Predictions of a model fitted to DFT for materials that may not exist:

[ML-DFT (r2SCAN)] Ho3V4Si4 (No. 71): bulk resistivity at room temperature = 88 micro-ohm cm
[ML-DFT (r2SCAN)] WOs2Zn (No. 188): bulk resistivity at room temperature = 25.7 micro-ohm cm
[ML-DFT-PBEsol] Pd4In3Si (No. 123): bulk resistivity at room temperature = 12.1 micro-ohm cm
[ML-DFT (r2SCAN)] AgS2 (No. 58): bulk resistivity at room temperature = 23.7 micro-ohm cm